# Approximate values from a learned model for materials that may not exist

When Hf3ScAl3CoGeRu4 in F-43m, cubic is calculated with ML-DFT-r2SCAN, the ΔH_f is -0.69 eV atom⁻¹.
When Cl on O's site in Y3ScO6 in R-3 is calculated with ML-DFT-HSE06 (remark: further charges may be stable), the acceptor ionization energy (0/-1) is 5.69 eV.
When Ba2(S2O5)(SO3) in P-1, triclinic is calculated with ML-DFT-r2SCAN, the m_h* is 11.9 mₑ.
When a (032)-oriented surface of Zn2(TeO3)Cl2 in Pccn, orthorhombic is calculated with ML-r2SCAN+rVV10, the valence band maximum below the vacuum level is 7.26 eV.
We ran ML-DFT-r2SCAN on a (10-12)-oriented surface of Li3YPt2 in P-3m1, trigonal and found that its work function φ is 3.28 eV.
We ran ML-r2SCAN with HSE06 band edges on the interface between LaRh2 and Si(111), with segregated As (remark: this method failed a lab check) and found that its Schottky barrier to the conduction band is 0.51 eV.
We ran ML-r2SCAN+rVV10 on a (10-17)-oriented surface of La2AgAl3 in R-3m, rhombohedral and found that its surface energy per unit area is 1.25 J m⁻².
We ran ML-DFT-r2SCAN on TiVMoTc in P4mm and found that its estimated energy band gap is 0.00 eV.
When LaTlSe3 in Cmcm is calculated with ML-HSE06, on the structure from r2SCAN+rVV10, the optical dielectric constant ε_∞ calculated with HSE06 is 9.9.
When Bi6Mo2O15 in P1 is calculated with ML-r2SCANh, the estimated energy band gap is 3.47 eV.
When a (102)-oriented surface of AgGaSiSe4 in I-4, tetragonal (from the bulk band edges) is calculated with ML-DFT-r2SCAN, the valence band maximum below the vacuum level is 6.25 eV.
We ran ML-DFT-r2SCAN on Cu alloyed with F (T = 850 K) and found that its free energy of grain boundary segregation is -0.90 eV.
When La3Mg2InAg4 in Ama2, orthorhombic is calculated with ML-DFT-r2SCAN, the G is 16.8 GPa.
When K4Ca4Np2GeO14 in R3m, rhombohedral is calculated with an ML model of an optimally tuned hybrid with spin-orbit coupling, the estimated energy band gap is 4.48 eV.
We ran ML-r2SCAN+rVV10 on amorphous Ge21Sn19Te58Se2 (remark: a learned potential made the glass) and found that its Young's modulus is 24.9 GPa.
When W4Pd3 in P4/nmm, tetragonal is calculated with ML-r2SCAN, quasi-harmonic to first order, the mean linear thermal expansion coefficient at 300 K from r2SCAN is 7.1 ppm/°C.
We ran ML-r2SCAN+rVV10 on Tl2CrTe4 in P-3m1, trigonal (remark: without LO-TO splitting) and found that its top zone-centre optical mode is 198 1/cm.
When AgHo2S4 in Fd-3m, cubic is calculated with ML-r2SCAN+rVV10, the K_0 is 70 GPa.
When an amorphous SiO2–HfO2 dielectric stack incorporating a layer of Nb–Ga–O with cation fractions of 75% Nb and 25% Ga is calculated with ML-DFT-r2SCAN (remark: a learned potential made the glass; this method failed a lab check; the HfO2 is largely crystalline), the threshold voltage shift is -0.093 V.
When a N interstitial in LiGe2N3 in Cmc21, orthorhombic is calculated with ML-r2SCAN with HSE06 band edges (remark: further charges may be stable), the charge-state transition level (+1/0) referenced to the VBM is 1.98 eV.
When amorphous Sn82In13Ga5 oxide is calculated with ML-DFT-r2SCAN (remark: a learned potential made the glass), the static dielectric constant is 14.7.
We ran ML-r2SCAN with HSE06 band edges on the interface between LaPt5 and AlGaN2(000-1) (remark: this method failed a lab check) and found that its Schottky barrier to the conduction band is 3.00 eV.
We ran ML-DFT-r2SCAN on a (001)-oriented surface of Sr3Ga2S6 in C2/c, monoclinic (from the bulk band edges) and found that its valence band maximum below the vacuum level is 5.32 eV.
We ran ML-DFT-r2SCAN on NbFe2Pd9 in P3m1 and found that its ħω_p is 2.87 eV.
We ran ML-DFT-r2SCAN on Na15Ag(CN2)8 in Cm, monoclinic and found that its G is 17.6 GPa.
When Pt alloyed with Tl (T = 500 K) is calculated with ML-DFT-r2SCAN, the free energy of grain boundary segregation is -0.47 eV.
When La3AgCu3 in C2/m, monoclinic is calculated with ML-DFT-r2SCAN, the ħω_p is 2.58 eV.
When a vacant O site in Ba4Zr3O10 in I4/mmm, tetragonal is calculated with ML-DD-RSH-CAM (remark: further charges may be stable), the charge-state transition level (+1/0) referenced to the VBM is 5.22 eV.
We ran ML-r2SCAN+rVV10 on RuNbO5 in Pmn21 and found that its estimated energy band gap is 0.44 eV.
When the interface between ZrGe2 and Cd2SeTe(110) is calculated with ML-DFT-r2SCAN, the γ_int is 0.27 J m⁻².
When Hf3Sn in I4/mmm, tetragonal is calculated with ML-rev-vdW-DF2, the estimated energy band gap is 0.00 eV.
When a Pt-for-Ti substitution in Ti3GeO8 in C222, orthorhombic (defect formation energy minimized over growth conditions) is calculated with ML-r2SCAN with HSE06 band edges (remark: further charges may be stable), the defect formation enthalpy with the Fermi energy at midgap is 0.62 eV.